Rough figures, taken from calculations and perturbed at random.

Within approximate DFT-r2SCAN, the dopant energy at the interface relative to that in bulk GaN for interstitial H at the Al0.25Ga0.75N/GaN(0001) interface (2.85×10¹⁴ per cm²) comes to -0.05 eV.
The approximate DFT-r2SCAN value of the dopant energy at the interface relative to that in bulk GaAs for Se substituting for As at the Al0.5Ga0.5As/GaAs(001) heterointerface (0.78×10¹⁴ per cm²) is -0.03 eV.
Approximate DFT-HSE06 puts the dopant energy at the interface relative to that in bulk GaAs for Al- or Ga-site Sn at the Al0.5Ga0.5As-on-GaAs(001) interface (1.56×10¹⁴ per cm²) at -0.1 eV.
The dopant energy at the interface relative to that in bulk In0.25Ga0.75As for Ga- or In-site Ge at the In0.25Ga0.75As-on-GaAs(001) interface (0.78×10¹⁴ per cm²), according to approximate DFT-r2SCAN, is about 0.09 eV.
Within the approximate DFT-HSE06 approximation, the E(impurity at interface) − E(impurity in bulk Ge) for Te in place of Ge at the interface of GaAs on Ge(001) (1.55×10¹⁴ per cm²) takes the value -0.31 eV.
With approximate DFT-HSE06, the E(impurity at interface) − E(impurity in bulk Si) for a substitutional Bi impurity (Ge or Si site) at the Ge-on-Si(110) interface (1.59×10¹⁴ per cm²) is 0.0 eV.
The E(impurity at interface) − E(impurity in bulk Ge) obtained with approximate DFT-r2SCAN for a substitutional Bi impurity (Ge or Si site) at the Ge-on-Si(110) interface (1.59×10¹⁴ per cm²) is -0.04 eV.
Based on approximate DFT-r2SCAN, the dopant energy at the interface relative to that in bulk GaAs for interstitial H at the In0.5Ga0.5P/GaAs(001) interface (1.56×10¹⁴ per cm²) is estimated at -0.13 eV.
With exchange and correlation described by approximate DFT-r2SCAN, the dopant energy at the interface relative to that in bulk GaAs for interstitial F at the Al0.5Ga0.5As/GaAs(001) interface (1.56×10¹⁴ per cm²) is -0.9 eV.
In approximate DFT-r2SCAN, the dopant energy at the interface relative to that in bulk Si0.5Ge0.5 associated with In incorporated on Ge or Si sites at the boundary between the Si0.5Ge0.5 layer and the underlying Si(001) (1.69×10¹⁴ per cm²) (remark: the alloy is an ordered stand-in) is 0.06 eV.
As for Te substituting for As at the In0.25Ga0.75As/GaAs(001) heterointerface (0.78×10¹⁴ per cm²), the dopant energy at the interface relative to that in bulk In0.25Ga0.75As with approximate DFT-r2SCAN comes out at 0.05 eV.
Within the approximate DFT-r2SCAN approximation, the dopant energy at the interface relative to that in bulk Si0.75Ge0.25 for In incorporated on Ge or Si sites at the boundary between the Si0.75Ge0.25 layer and the underlying Si(110) (0.6×10¹⁴ per cm²) (remark: the alloy is an ordered stand-in) takes the value 0.00 eV.
For the Si0.5Ge0.5/Ge(001) heterojunction with an interfacial Ge or Si atom replaced by S (0.78×10¹⁴ per cm²) (remark: the alloy is an ordered stand-in), the approximate DFT-r2SCAN dopant energy at the interface relative to that in bulk Si0.5Ge0.5 is 0.1 eV.
Note on As- or P-site S at the In0.5Ga0.5As-on-InP(001) interface (1.43×10¹⁴ per cm²): dopant energy at the interface relative to that in bulk In0.5Ga0.5As with approximate DFT-HSE06 is -0.04 eV.
When the Si-on-Si0.75Ge0.25(001) heterojunction with Te incorporated on an interfacial Ge or Si lattice site (0.83×10¹⁴ per cm²) (remark: the alloy is an ordered stand-in) is treated with approximate DFT-r2SCAN, the dopant energy at the interface relative to that in bulk Si0.75Ge0.25 is 0.02 eV.
Question: For the Li interstitial at the interface between Ge and the Si(110) substrate (1.59×10¹⁴ per cm²), what is the E(impurity at interface) − E(impurity in bulk Ge) in approximate DFT-r2SCAN? Answer: 0.0 eV.
At the approximate DFT-r2SCAN level, the dopant energy at the interface relative to that in bulk GaN for Zn in place of Al or Ga at the interface of Al0.25Ga0.75N on GaN(0001) (2.85×10¹⁴ per cm²) is about 0.05 eV.
